Surrogate-model predictions

{"formula": "monoclinic HfO2", "sg": "P21/c", "case": "Be on Hf's site next to P on Hf's site", "xc": "estimated HSE06 hybrid DFT", "binding energy of the complex (energy cost of separating the pair) for Fermi level at the host's own trapped hole's level [eV]": 0.82}
{"formula": "β-gallium oxide", "case": "complex formed by an O vacancy and Ga-site Ca", "xc": "estimated HSE06 hybrid DFT", "binding energy of the complex (energy cost of separating the pair) for (Ca_Ga-V_O)• formed from Ca_Ga′ + V_O•• [eV]": 1.34}
{"formula": "4H-SiC", "sg": "P63mc", "case": "In on C's site next to interstitial O", "xc": "ML-HSE06 hybrid DFT", "binding energy of the complex (energy cost of separating the pair) for (In_C-Oᵢ)••• formed from In_C•• + Oᵢ• [eV]": 1.02}
{"formula": "alpha-Al2O3", "sg": "R-3c", "case": "Ga on Al's site next to interstitial Ni", "xc": "surrogate HSE06 hybrid DFT", "binding energy of the complex (energy cost of separating the pair) for (Ga_Al-Niᵢ)•• formed from Ga_Al× + Niᵢ•• [eV]": 0.12}